Estimated by a model fitted to DFT

{"compound": "HfO2", "space_group": "Pca21", "system": "migration of interstitial Co, polar orthorhombic, charge +2", "method": "surrogate HSE06", "migration barrier [eV]": 2.59}